La2 P3 Pd6 [P-62m] by ML-r2SCAN => predicted E_gap 0.00 eV
Ba2 Ge7 Mo12(12-31) surface [P-6] by ML-r2SCAN => r²SCAN ΔE_ads(S) -2.87 eV
chalcopyrite Al0.5Ga0.5P by ML-HSE06+D3 => εs 10.0
Mg1 Ni1 O8 Sc4 [P-1] by ML-r2SCAN => B0 173 GPa
Cr1 Ru2 V4 W1(10-10) surface [P-6] by ML-PBEsol => γ_surf 3.26 J m-2
Be3 Mg3 Ru16 [Pm] by ML-r2SCAN => B0 226 GPa
Ba1 Ga2 O4 [Pnma], Mg incorporated on the Ga sublattice by ML-r2SCAN with HSE06 band edges (remark: further charges may be stable) => trap level Et − Ev (0/-) 1.07 eV
Ru(0001)/AlF3(01−12) by ML-r2SCAN+rVV10 (remark: this method failed a lab check) => work of separation 0.53 J m-2
ML WSe2/Sc(0001) by ML-r2SCAN+rVV10 => Wad (unrelaxed) 1.82 J m-2
InFe2SbO6 [P-6m2] by ML-r2SCAN => ε_inf 5.66
Hf4 O9 [P1] by ML-DD-r2SCANH with spin-orbit coupling => predicted E_gap 6.31 eV
Cd3 Cl8 Rb2 [R-3m] by ML-r2SCAN => optical dielectric constant calculated with r2SCAN 2.71
InP/GaAsSb (Sb content 12.5%) heterojunction (substrate: InAs(001)) by ML-HSE06+SOC (remark: this method failed a lab check) => band offset CBM(GaAs0.875Sb0.125) − CBM(InP) -0.25 eV
Al0.9375Ga0.0625As0.5Sb0.5/AlAs0.4375Sb0.5625 on In0.9125Al0.0875As(001) by ML-HSE06+SOC (remark: this method failed a lab check) => band offset VBM(Al0.9375Ga0.0625As0.5Sb0.5) − VBM(AlAs0.4375Sb0.5625) 0.00 eV
ZnGeO3(0001)/HfSe2(0001) junction by ML-r2SCAN+rVV10 with HSE06 band edges => band offset VBM(ZnGeO3) − VBM(HfSe2) -1.09 eV
KPt6Si4 [P6/mmm], (11-22) surface by ML-r2SCAN => work function φ 4.18 eV
Dy2SiS [Cmcm], (010) surface by an ML model of the study of adsorption in HSE06+D4 (starting from r2SCAN's structures) => HSE06-D4 Ead of F -2.10 eV
Ir1 Rh1 Se3 [Pna21] by ML-r2SCAN => shear modulus 72 GPa
Br3 Fe1 Fr1 [Pnma] by ML-HSE06 => predicted E_gap 3.52 eV
Ag1 F8 Hg1 Li1 Sn1(02-1) surface [P-1], from the bulk band edges by ML-r2SCAN => valence band maximum below the vacuum level 7.10 eV
Ag8 Br16 Fe1 Sn3 [I4/mmm] by ML-r2SCAN+rVV10 => predicted E_gap 0.82 eV
As2 Fe1 Ru1 Ti1 Zn1 [C222], As–Ru antisite pair, charge: 0 by ML-r2SCAN => defect formation energy E_form of a closely spaced antisite pair 2.35 eV
InGaSb (In content 12.5%)/In0.1875Al0.8125As0.375Sb0.625 heterojunction (substrate: GaSb(110)) by ML-HSE06+SOC (remark: this method failed a lab check) => band offset CBM(In0.1875Al0.8125As0.375Sb0.625) − CBM(In0.125Ga0.875Sb) 0.40 eV
amorphous Ga70Si19Zn11 oxide by ML-r2SCAN+rVV10 (remark: a learned potential made the glass) => mass density 4.57 g cm⁻³